Output of a DFT surrogate for known or invented materials (not first-principles results):

We ran ML-r2SCAN+rVV10 shifted to the HSE06 gap on monoclinic Na₆Ce₃Ta₂Ag₃Se₅S₉ (space group Cc) and found that its photon energy hν at the 10 per micron onset of direct absorption is 4.58 eV.